At the ML-r2SCAN+rVV10 with HSE06 band edges level, the TaN (100)/1L-BiOBr junction (remark: this method failed a lab check) shows an electron Schottky barrier of -0.8 eV.

According to ML-r2SCAN+rVV10 with HSE06 band edges, the Ag (111)/1L-ZrS2 junction (remark: this method failed a lab check) has an electron Schottky barrier of 0.3 eV.

At the ML-r2SCAN+rVV10 with HSE06 band edges level, the VTe2/1L-GaS junction (remark: this method failed a lab check) shows an electron Schottky barrier of 1.2 eV.

At the ML-r2SCAN+rVV10 with HSE06 band edges level, the Pt3Sn (111)/1L-ZrS2 junction (remark: this method failed a lab check) shows an electron Schottky barrier of 0.5 eV.

According to ML-r2SCAN+rVV10 with HSE06 band edges, the Ga (010)/1L-SnS junction (remark: this method failed a lab check) has an electron Schottky barrier of 0.9 eV.

At the ML-r2SCAN+rVV10 with HSE06 band edges level, monolayer phosphorene on RuO2(110) (remark: this method failed a lab check) shows an electron Schottky barrier of 0.4 eV.

At the ML-r2SCAN+rVV10 with HSE06 band edges level, the Os (0001)/1L-BiOCl junction (remark: this method failed a lab check) shows an electron Schottky barrier of -0.1 eV.

According to ML-r2SCAN+rVV10 with HSE06 band edges, monolayer GaS on VN(100) (remark: this method failed a lab check) has an electron Schottky barrier of 0.4 eV.

According to ML-r2SCAN+rVV10 with HSE06 band edges, monolayer TiS3 on Pt(110) (remark: this method failed a lab check) has an electron Schottky barrier of 0.2 eV.

According to ML-r2SCAN+rVV10 with HSE06 band edges, monolayer BiOCl on ZrSiSe (remark: this method failed a lab check) has an electron Schottky barrier of 0.2 eV.

At the ML-r2SCAN+rVV10 with HSE06 band edges level, the NiTe2/1L-Bi2Se3 junction (remark: this method failed a lab check) shows an electron Schottky barrier of -0.6 eV.

According to ML-r2SCAN+rVV10 with HSE06 band edges, the IrO2 (110)/1L-WSSe (Se side down) junction (remark: this method failed a lab check) has an electron Schottky barrier of 1.9 eV.

According to ML-r2SCAN+rVV10 with HSE06 band edges, monolayer SnSe on Zn(0001) (remark: this method failed a lab check) has an electron Schottky barrier of 0.7 eV.

According to ML-r2SCAN+rVV10 with HSE06 band edges, the CuZn (110)/1L-Sb2Te3 junction (remark: this method failed a lab check) has an electron Schottky barrier of -0.3 eV.

At the ML-r2SCAN+rVV10 with HSE06 band edges level, monolayer SnO on As(01-12) (remark: this method failed a lab check) shows an electron Schottky barrier of 2.1 eV.

At the ML-r2SCAN+rVV10 with HSE06 band edges level, the Pt3Sn (111)/1L-Bi2Se3 junction (remark: this method failed a lab check) shows an electron Schottky barrier of -0.5 eV.

According to ML-r2SCAN+rVV10 with HSE06 band edges, the Ir (110)/1L-ZrSe2 junction (remark: this method failed a lab check) has an electron Schottky barrier of 0.5 eV.

According to ML-r2SCAN+rVV10 with HSE06 band edges, the Ni (111)/1L-ZrSe2 junction (remark: this method failed a lab check) has an electron Schottky barrier of 0.3 eV.

At the ML-r2SCAN+rVV10 with HSE06 band edges level, monolayer ZrS2 on HfTe2 (remark: this method failed a lab check) shows an electron Schottky barrier of 0.3 eV.

According to ML-r2SCAN+rVV10 with HSE06 band edges, monolayer MoSe2 on Pt(100) (remark: this method failed a lab check) has an electron Schottky barrier of 1.0 eV.

At the ML-r2SCAN+rVV10 with HSE06 band edges level, the MoSi2 (110)/1L-α-In2Se3 (octahedral In down) junction (remark: this method failed a lab check) shows an electron Schottky barrier of -0.5 eV.

According to ML-r2SCAN+rVV10 with HSE06 band edges, the TiN (100)/1L-ZrS2 junction (remark: this method failed a lab check) has an electron Schottky barrier of 0.3 eV.

At the ML-r2SCAN+rVV10 with HSE06 band edges level, monolayer PtTe2 on Ru(0001) (remark: this method failed a lab check) shows an electron Schottky barrier of 1.0 eV.

At the ML-r2SCAN+rVV10 with HSE06 band edges level, monolayer PtTe2 on Cd(10-10) (remark: this method failed a lab check) shows an electron Schottky barrier of 0.7 eV.